Estimated by a model fitted to DFT

Within ML-estimated r2SCAN+rVV10, Sr(111) in contact with TiC(001) (remark: this method has passed no lab check, and failed one on pairs that react) is found to have a work of separation of 1.4 J/m2.

Within ML-estimated r2SCAN+rVV10, Pm-3m YB6(111) on Im-3m Na(110) is found to have a work of separation of 0.84 J/m2.

Fd-3m Ge(100) covered by P-6m2 WN(10-10) was studied in ML-estimated r2SCAN+rVV10 (remark: this method failed a lab check: work of separation), where its work of separation equals 1.53 J/m2.

Within ML-estimated r2SCAN+rVV10, Cmcm CrB(010) covered by Pm-3m SrHg(110) is found to have a work of separation of 2.05 J/m2.

Fm-3m PrH2(111) covered by P6_3/mmc PtSn(10-10) was studied in ML-estimated r2SCAN+rVV10, where its work of separation equals 1.45 J/m2.

I-42d CuBS2(101) covered by Fm-3m CoSi2(110) was studied in ML-estimated r2SCAN+rVV10 (remark: this method failed a lab check: work of separation), where its work of separation equals 1.86 J/m2.

F-43m InP(110) on Pnma Sr3GeO(100) was studied in ML-estimated r2SCAN+rVV10, where its work of separation equals 1.22 J/m2.

Im-3m Nb(110) covered by P4/mbm Mo3B2(100) was studied in ML-estimated r2SCAN+rVV10, where its work of separation equals 5.24 J/m2.

Within ML-estimated r2SCAN+rVV10, R-3m RbTbS2(10-14) on Ibam SiS2(110) is found to have a work of separation of 0.2 J/m2.

Within ML-estimated r2SCAN+rVV10, I4/mcm W5Si3(110) covered by P6_3/mmc Tc(0001) is found to have a work of separation of 5.27 J/m2.

P63/mmc Re(0001) on P4bm Ba2TiSi2O8(100) was studied in ML-estimated r2SCAN+rVV10 (remark: this method failed a lab check: work of separation), where its work of separation equals 0.97 J/m2.

Within ML-estimated r2SCAN+rVV10, F-43m CuBr(110) covered by Pmn2_1 TaIrTe4(001) (remark: this method failed a lab check: work of separation) is found to have a work of separation of 0.21 J/m2.